These calculated values have been blurred a little, so none is exact

Calculations on Sr on Hf's site next to Ti on Hf's site in HfO2 [Pca21] with approximate DFT-HSE06 yield a transition level below conduction band (-2/-3) of 2.11 eV.
With approximate DFT-HSE06, we obtain for the Ga-In pair (Ga_As–In_Ga) in gallium arsenide a transition level below conduction band (-1/-2) of 0.84 eV.
Calculations on the O-O pair (O_i–O_i) in α-quartz silica [P3221, #154] with approximate DFT-HSE06 yield a transition level below conduction band (-1/-2) of 1.93 eV.
Calculations on the vacancy-vacancy pair (V_O–V_O) in rutile germanium dioxide [P42/mnm, #136] with approximate DFT-HSE06 (remark: v_O–v_O(+4) may not be converged) yield a transition level below conduction band (+4/+2) of 1.89 eV.